Within ML-r2SCAN, Rh6SnCd (Fm-3m) is found to have a mean atomic volume of 15.0 Å3/atom.
Within ML-r²SCAN+rVV10, AgCu2TaTe4(101) surface (P-42m) (from the bulk band edges) is found to have an E_vac − E_CBM of 3.64 eV.
Hg3SnO2F6 (R-3m) was studied in ML-r²SCAN+rVV10, where its predicted lowest direct bandgap including spin-orbit interaction equals 1.22 eV.
amorphous Ge13As13Te50Se24 was studied in ML-r²SCAN+rVV10 (remark: a learned potential made the glass), where its average bond length equals 2.588 angstrom.